Output of a DFT surrogate for possibly hypothetical materials (not calculations).

formula & functional & remark & result \\
\hline
Si$_{0.55}$Te$_{0.35}$Ge$_{0.1}$ glass & ML-r2SCAN+rVV10 & a learned potential made the glass & ρ 4.02 g/cm3 \\
Ni(111) on VN(001) (rock salt structure) & ML-r2SCAN+rVV10 & this method failed a lab check & work of interfacial separation per unit area 2.58 J/m^2 \\